These calculated values have been blurred a little, so none is exact

Q: What does approximate HSE06 give for substitutional In on the Hf sublattice next to an O vacancy in monoclinic HfO2 (space group P21/c)?
A: The neutral complex dissociation energy is 3.86 eV.